Estimates, from a fitted model

# ML-estimated Youngs modulus [gigapascals]; ML-estimated energy of formation [eV/at.]; ML-estimated Debye characteristic temperature [K]; ML-estimated compression modulus [GPa]
Y2Si2Mo3O13: 191 -2.9 534 158
Mn0.95Cu0.05SO4: 84 -1.8 442 59
Ti0.08V0.92C: 450 -0.55 920 274
Cu2AlGe2: 101 -0.05 313 96
Cd3Sn: 25.3 -0.01 133 51
Sr15Ge4 [I-43d]: 24.6 -0.35 175 20.0
Er0.667Yb0.2268Tm0.4402Lu0.667Si2O7: 188 -3.5 479 161
B0.3Nd0.7Ho2AsO7 [Cmcm]: 163 -3.2 416 144
Cd13Se126 [P63/mmc, hexagonal]: 28.4 -0.09 162 20.2
Mg3Zr2S6.8Te0.2: 79 -1.7 348 61
Al0.7In0.3N: 253 -1.1 661 178
Mo3Co5: 285 -0.04 455 247
Fe0.94Ni0.06: 189 0.01 441 152
Nb0.7Hf0.3B0.96: 462 -0.9 648 245
Mo5GeB2: 361 -0.36 484 272
Ni6Sn5 [C2/c, monoclinic]: 151 -0.29 316 131
Nd3Pt10: 179 -0.8 248 172
Ti4GaP3 [P63/mmc, hexagonal]: 215 -1.2 560 144
Ti0.9W0.1C: 480 -0.9 845 255
Ti0.3V0.7C: 478 -0.67 936 270
Ba5Ga2N4: 56 -0.73 215 45.2
HfZr4TiN4 [Fm-3m, cubic]: 293 -1.6 470 195
ErAl3Ni2: 183 -0.65 436 119
SnC0.637N0.343: 126 0.33 307 93
Al0.768Te0.032Co6.32W0.88: 263 -0.09 448 208
AuGe: 78 -0.01 182 95
TiAs2: 191 -0.71 442 125
Ga0.28Ag2Ge0.72Te3: 32.9 -0.14 151 35.8
Sb0.95As0.05: 60 -0.03 208 40.5
AlNi2B2: 254 -0.37 590 191
Cr0.94Mo0.06N0.97: 441 -0.71 740 267
Zn6Nb7: 219 -0.15 396 155